Surrogate-model predictions for real and hypothetical materials.

Calculations on triclinic NbScCa2Ge2O10 [P-1] with ML-PBE0 (remark: without LO-TO splitting) yield a highest-frequency Γ mode without LO–TO splitting of 884 1/cm. Calculations on a (1 0 3)-oriented tetragonal NiCa2H6 surface [I4/mmm] with ML-DFT (r2SCAN) yield an electron work function of 3.53 eV.